Output of a DFT surrogate for possibly hypothetical materials (not calculations):

According to ML-r²SCAN+rVV10, AlYIn2N4 (space group R3m) has a bulk modulus B0 of 153 GPa.
According to ML-r2SCAN meta-GGA, SnAg6Sr2 (space group C2/m) has a bulk modulus B0 of 58 GPa.
According to ML-r2SCAN meta-GGA, Pt8Cr (space group I4/mmm) has a bulk modulus B0 of 259 GPa.
At the ML-r2SCAN meta-GGA level, Sn7Co8ZnGe8 (space group P-3m1) shows a bulk modulus B0 of 113 GPa.
According to ML-r2SCAN meta-GGA, Zn9Al2Mn3Hf3 (space group C2/m) has a bulk modulus B0 of 107 GPa.
At the ML-r²SCAN+rVV10 level, Mn2SiW4O16 (space group C2/c) shows a bulk modulus B0 of 97 GPa.
According to ML-r2SCAN meta-GGA, Pd4Cu3Au (space group Pmma) has a bulk modulus B0 of 172 GPa.
According to ML-r²SCAN+U, WCrO2Cl4 (space group C2/m) has a bulk modulus B0 of 37.9 GPa.
At the ML-r²SCAN+rVV10 level, IrRuTa2SiSb (space group Pmn21) shows a bulk modulus B0 of 217 GPa.
According to ML-r2SCAN meta-GGA, Ni5Ge (space group C2/m) has a bulk modulus B0 of 213 GPa.
At the ML-r2SCAN meta-GGA level, Os2Re2TiY (space group Pmmn) shows a bulk modulus B0 of 240 GPa.
At the ML-r²SCAN+D4 level, Bi6Sc2Se9S3 (space group Cmcm) shows a bulk modulus B0 of 42.6 GPa.
According to ML-r²SCAN+U, VTiSr2O6 (space group I4/mmm) has a bulk modulus B0 of 185 GPa.
According to ML-r²SCAN+rVV10, Ag2SrC2O6 (space group R-3) has a bulk modulus B0 of 67 GPa.
At the ML-r²SCAN+rVV10 level, Si8H15C4NO6 (space group Cmcm) shows a bulk modulus B0 of 20.3 GPa.
At the ML-r2SCAN meta-GGA level, Os4Sc11 (space group Fm-3m) shows a bulk modulus B0 of 107 GPa.
At the ML-r2SCAN meta-GGA level, Rh5TaO (space group P4/mmm) shows a bulk modulus B0 of 262 GPa.
At the ML-r2SCAN meta-GGA level, PtNi4V5 (space group P4/mmm) shows a bulk modulus B0 of 211 GPa.
According to ML-r2SCAN meta-GGA, Ti2GeSi (space group Pmn21) has a bulk modulus B0 of 145 GPa.
At the ML-GGA-PBEsol level, Sn8Au3Sr3 (space group C2/m) shows a bulk modulus B0 of 57 GPa.
At the ML-r2SCAN meta-GGA level, GaSr3NaAs2Te2 (space group P21/c) shows a bulk modulus B0 of 36.5 GPa.
According to ML-r2SCAN meta-GGA, Ir12Ni3Ga15Ba (space group Fm-3m) has a bulk modulus B0 of 186 GPa.
At the ML-r2SCAN meta-GGA level, Y2OSe2 (space group P21/c) shows a bulk modulus B0 of 81 GPa.
According to ML-DFT-LDA, Mg6B3Pd2Au17 (space group C2/c) has a bulk modulus B0 of 146 GPa.